These calculated values have been blurred a little, so none is exact.

For the Ga dopant occupying Si site 2 in layer 2 of an amorphous Ni₀.₅₀(Si,Ge)0.50 contact to Si₀.₅Ge₀.₅ (2 Ge and 2 Si nearest neighbors, sample 1), the approximate HSE06+SOC segregation energy from the bulk is about -0.69 eV.
Density functional theory with approximate DFT-HSE06 puts the binding energy (positive if they attract) (between neutral defects) for a complex of carbon substituting for nitrogen and carbon substituting for boron (C(N)–C(B)) in boron nitride (#216) at about 6.34 eV.
Property: segregation energy (from the interior of In0.5Ga0.5As); system: Ge in place of Ga or In at the interface of In0.5Ga0.5As on InP(001) (0.72×10¹⁴ per cm²); approximate DFT-r2SCAN value: 0.07 eV.
According to approximate r2SCAN+rVV10 with HSE06 band edges, the hole barrier for Pnma ZrGe(010) on Pnma YAlO3(001) (remark: this method failed a lab check: a barrier's change between two metals on one substrate) equals 4.57 eV.
Property: transition level above valence band (+3/+1); system: a complex of beryllium substituting for boron and a boron-on-nitrogen antisite defect (Be(B)–B(N)) in h-boron nitride (remark: B_N–Be_B(+3) may not be converged; B_N–Be_B(+1) may not be converged); approximate DFT-HSE06 value: about 0.88 eV.
Next is Si-site In at the junction of amorphous Ti₀.₅₀Si₀.₅₀ with Si (sample no. 7, layer 2, site no. 2, local environment: 1 Ti, 4 Si), where approximate HSE06+SOC puts the segregation energy from the bulk at -1.49 eV.
Estimated unrelaxed work of separation for the crystalline ruthenium/amorphous hafnium oxide interface, with 2 O/nm² at the interface (remark: a learned potential made the glass) (approximate DFT-r2SCAN): about 1.9 J/m².
We consider beryllium hopping between interstitial positions in fluorite-type calcium difluoride (charge state +2), for which the approximate DFT-HSE06 migration barrier (in all three dimensions) is 1.4 eV.
